Machine-learning estimates for materials that may not exist (not first-principles results).

ML-r2SCAN+rVV10 with HSE06 band edges run on interface between magnesium(0001) and zinc oxide (101̄0) finished: electron barrier height = -0.36 eV
ML-r2SCAN+rVV10 with HSE06 band edges run on interface between rhodium(001) and lithium gallate (010) finished: electron barrier height = 1.86 eV
ML-r2SCAN+rVV10 with HSE06 band edges run on interface between tin(100) and yttrium oxide (110) finished: electron barrier height = 2.09 eV
ML-r2SCAN+rVV10 with HSE06 band edges run on interface between iron(110) and barium oxide (110) finished: electron barrier height = 0.14 eV